AlGaBaSe$_4$ [C2]; ML-DD-RSH-CAM with spin-orbit coupling; predicted band gap: 3.82 eV
NaSi$_2$As$_3$O$_{12}$ [R-3]; ML-HSE06; predicted band gap: 5.70 eV
PdIr$_2$V$_2$ [P4/mbm]; ML-HSE06; predicted band gap: 0.00 eV
InCuZr$_2$ [I4/mmm]; ML-HSE06; predicted band gap: 0.00 eV